These calculated values have been blurred a little, so none is exact.

For a system consisting of migration of the Mg_Al–V_Al pair in fcc aluminum (Fm-3m, cubic), the approximate r²SCAN E_form(vacancy) is about 0.95 eV.
As for Ga on Si's site next to interstitial K in alpha-quartz SiO2 (P3221), the binding energy (positive if bound) for (Ga_Si-K_i)^{•} formed from Ga_Si^{×} + K_i^{•} with approximate PBE0 comes out at 0.36 eV.
For reference, the approximate HSE binding energy (positive if bound) for neutral pair from neutral constituents for the O_i–O_i complex in monoclinic hafnium oxide (remark: O_i–O_i(0) is lower with its parts further apart) is 0.69 eV.
Approximate r2SCAN (VASP, relaxed) predicts the change in n-type Schottky barrier height for an amorphous Ti0.50(Si,Ge)0.50 contact on Si0.5Ge0.5 (sample 1) with B in place of the plane-1 Si atom at site 1 (adjacent to 1 Ti, 1 Ge and 3 Si) to be 0.19 eV.
What does approximate r²SCAN give for the ΔEm for 3D migration of S migration by the interstitial mechanism in LaAlO3 (R-3c, rhombohedral, charge -2)? 2.4 eV.
